Machine-learning estimates, not calculations

* Im-3m Nb(110) on I-43d Cu15Si4(110): ML-predicted r²SCAN+rVV10 work of separation 3.88 J/m^2
* Cu(110) (Fm-3m) covered by HoTl(100) (Pm-3m): ML-predicted r²SCAN+rVV10 work of separation 3.25 J/m^2
* CaAgP(10-10) (P-62m) covered by Ti<sub>5</sub>Al<sub>2</sub>C<sub>3</sub>(0001) (R-3m): ML-predicted r²SCAN+rVV10 (remark: this method failed a lab check: work of separation) work of separation 3.26 J/m^2
* Co(0001) on top of CdF<sub>2</sub>(110): ML-predicted r²SCAN+rVV10 (remark: this method failed a lab check: a work of adhesion's change between two substrates) work of separation 1.14 J/m^2
* Pd(111) on Ti-ended Ti2GaC(0001) (211 MAX structure): ML-predicted r²SCAN+rVV10 (remark: this method has passed no lab check, and failed one on pairs that react) work of separation 5.54 J/m^2
* Pm-3m NiAl(110) on R-3m NaYS2(0001): ML-predicted r²SCAN+rVV10 (remark: this method failed a lab check: work of separation) work of separation 0.48 J/m^2
* Na(110) on top of MgF<sub>2</sub>(110): ML-predicted r²SCAN+rVV10 (remark: this method failed a lab check: a work of adhesion's change between two substrates) work of separation 0.5 J/m^2
* HfRu(110) (Pm-3m) covered by MoC(10-10) (P-6m2): ML-predicted r²SCAN+rVV10 work of separation 5.14 J/m^2